# Predictions of a model fitted to DFT for known or invented materials

monoclinic In(TeO₃)Cl [P2₁/c] / ML-r2SCAN+rVV10 / cohesive energy including spin-orbit coupling: 3.87 eV/atom
rhombohedral HfMn₃CuNi [R-3m] / ML-DFT (r2SCAN) / reflectivity for light of wavelength 550 nm: 56.3 %